ML-r2SCAN gives the cadmium arsenide Cd$_{2}$As$_{5}$ in F$\bar{4}$3m, No. 216 a B$_{0}$ of 47 GPa. ML-r2SCAN predicts that Mg$_{19}$Zn$_{4}$Ga$_{14}$Sn$_{3}$Pd$_{12}$ in P$\bar{4}$m2, No. 115 has a B$_{0}$ of 82 GPa. ML-r2SCAN predicts that Sc$_{6}$SbN$_{3}$P$_{2}$ in P$\bar{3}$1m, No. 162 has a B$_{0}$ of 129 GPa. ML-r2SCAN gives Mg$_{2}$Si$_{9}$O$_{13}$ in C2/m, No. 12 a B$_{0}$ of 86 GPa. ML-PBEsol predicts that the scandium manganese boride Sc$_{2}$MnB$_{2}$ in P4/mbm, No. 127 has a B$_{0}$ of 146 GPa. ML-r2SCAN predicts that Sr2TiCrAgRh2 in Amm2 has a B$_{0}$ of 66 GPa. ML-r2SCAN gives intermetallic ScIn$_{6}$Al$_{6}$ in Imm2, No. 44 a B$_{0}$ of 63 GPa. ML-r2SCAN predicts that Ag$_{2}$Zn$_{2}$SiO$_{5}$ in P6$_{3}$, No. 173 has a B$_{0}$ of 112 GPa. ML-r2SCAN gives Al3ReO8 in Cmmm a B$_{0}$ of 234 GPa. ML-r2SCAN predicts that RhGa2Sn2 in C2/m has a B$_{0}$ of 82 GPa. ML-r2SCAN+rVV10 predicts that Mg2In2Se5 in P63/m has a B$_{0}$ of 33 GPa. ML-r2SCAN gives Li10Ca3Hf9N14 in Cmmm a B$_{0}$ of 121 GPa. ML-r2SCAN gives H3P7O9 in P-421c a B$_{0}$ of 11 GPa. ML-r2SCAN gives intermetallic ZrScAu$_{4}$ in C2/m, No. 12 a B$_{0}$ of 143 GPa. ML-r2SCAN+rVV10 predicts that LiUO$_{2}$(CrO$_{4}$)·4H$_{2}$O in P4/n, No. 85 has a B$_{0}$ of 31 GPa. ML-r2SCAN gives intermetallic TiAl$_{4}$ in I4/mmm, No. 139 a B$_{0}$ of 104 GPa. ML-r2SCAN+rVV10 gives LiAg2NbSe4 in P-42m a B$_{0}$ of 20 GPa. ML-r2SCAN predicts that intermetallic La$_{2}$CuSn$_{2}$ in C2/m, No. 12 has a B$_{0}$ of 63 GPa. ML-r2SCAN predicts that NiCr3Ru4(BO3)8 in P-1 has a B$_{0}$ of 223 GPa. ML-r2SCAN gives the magnesium tin antimonide Mg$_{6}$Sn$_{5}$Sb in P2/m, No. 10 a B$_{0}$ of 50 GPa. ML-r2SCAN predicts that intermetallic Zr$_{24}$ZnAg$_{7}$ in Pmmm, No. 47 has a B$_{0}$ of 103 GPa. ML-r2SCAN gives the iron cobalt oxide FeCo$_{3}$O$_{7}$ in P$\bar{1}$, No. 2 a B$_{0}$ of 210 GPa. ML-r2SCAN gives intermetallic Cd$_{21}$Pd$_{16}$Pt$_{8}$ in P6/mmm, No. 191 a B$_{0}$ of 130 GPa. ML-r2SCAN predicts that intermetallic Mg$_{32}$Pt$_{16}$GaSn$_{15}$ in Fmm2, No. 42 has a B$_{0}$ of 85 GPa. ML-r2SCAN gives intermetallic CrCo$_{5}$Pt$_{6}$ in Immm, No. 71 a B$_{0}$ of 215 GPa. ML-r2SCAN gives intermetallic Co$_{2}$AlGa in Fm$\bar{3}$m, No. 225 a B$_{0}$ of 179 GPa. ML-r2SCAN predicts that the barium iron boride BaFeB$_{2}$ in P2$_{1}$/m, No. 11 has a B$_{0}$ of 67 GPa. ML-r2SCAN+U predicts that the copper tantalum oxide Cu$_{5}$TaO$_{6}$ in C2/m, No. 12 has a B$_{0}$ of 127 GPa. ML-r2SCAN gives intermetallic Sr$_{8}$In$_{2}$Ag$_{4}$Ir$_{3}$ in Cm, No. 8 a B$_{0}$ of 36 GPa. ML-r2SCAN gives Cs3Ag2Hg10N10O30 in C2 a B$_{0}$ of 23 GPa. ML-r2SCAN predicts that PBa6Zn2 in R3 has a B$_{0}$ of 13 GPa. ML-r2SCAN gives CsV2OSe2 in P4/mmm a B$_{0}$ of 54 GPa.